# Machine-learning estimates (not calculations)

ML-r²SCAN+rVV10 run on AlGa3N4(010) [Cm] [wurtzite (11-20)] on top of SrZn2As2(10-11) [P-3m1] finished: minimum distance across the interface d_min = 2.04 Å
ML-r²SCAN run on FeIn8(PF6)7F6 (P1, no. 1) finished: volume magnetization μ_0M = 0.046 T
ML-r²SCAN+rVV10 run on Li21Sb2P7Se31 (I-42m, no. 121) finished: atomic volume = 22.6 Å3/atom
ML-r²SCAN+rVV10 run on Rb2SiTe2Se (C2/m, no. 12) finished: net magnetic moment μ = 0.000 Bohr magnetons per atom
ML-r²SCAN run on Fe2ScPdO6 (Fm-3m) finished: spin wave (SW) bandwidth W_SW = 80 meV
ML-r²SCAN shifted to the HSE06 gap run on MgPr2Sc2O7 (P4_2/mnm, no. 136) (remark: 4f levels left out) finished: predicted onset energy in excess of the band gap E_g = 0.457 eV
ML-r²SCAN run on Ba7Si4SnB12 (P3m1, no. 156) finished: maximum d_33 over all directions = 4.1 pC/N
ML-r²SCAN+rVV10 run on CuNiTe2 (P-4m2) finished: imaginary part of the interband dielectric function at 1.5 eV = 10.4